{"formula": "Ca2Co5IrB2", "sg": "#127", "xc": "ML-DFT-r2SCAN", "ω_p,max [eV]": 3.2}
{"formula": "BaCaSeS", "sg": "#160", "xc": "ML-r2SCAN+rVV10 and r2SCAN", "Frohlich coupling strength for holes": 2.1}